Task: estimate the ML-r²SCAN result for La7Sr [Fm-3m, no. 225].
Answer: unscreened plasma energy of free electrons 2.68 eV

Q: What does ML-r²SCAN give for IrU3H [I4/m, no. 87]?
A: The unscreened plasma energy of free electrons is 2.11 eV.